* MnPt (110) [P4/mmm]/AlGa3N4 (010) [Cm] [wurtzite (11-20)] junction: ML-r2SCAN+rVV10 (remark: this method failed a lab check) separation work 2.14 J/m^2
* La4Si2O7Se3 (space group I41/amd), Ti on La's site, in the growth that favours it most: ML-r2SCAN with HSE06 band edges (remark: further charges may be stable) defect formation energy E^f for a mid-gap Fermi level 1.97 eV
* C2 Nb2 Zr1 (10-1) surface (space group C2/m, #12): ML-r2SCAN work function 3.68 eV
* Mg3 Te4 (space group Fd-3m, #227): ML-r2SCAN estimated band gap 0.27 eV
* Cl2 F12 Na1 P1 Tc2 (100) surface (space group P2_1, #4): ML-r2SCAN+rVV10 specific surface energy 0.15 J/m^2
* interface of Al0.125Ga0.875As0.875P0.125 with GaAsP (P content 43.75%) grown on GaAs(001): ML-HSE06 + SOC (remark: this method failed a lab check) barrier height for electrons going from Al0.125Ga0.875As0.875P0.125 to GaAs0.5625P0.4375 0.11 eV
* Cu4 La1 Th3 (space group P4/mmm, #123), neutral point defect V_La, lanthanum-rich environment: ML-r2SCAN ΔEf 1.87 eV
* amorphous 83.8MgO·11.7Nb2O5·4.5SnO2: ML-r2SCAN (remark: a learned potential made the glass) static dielectric constant ε0 14.4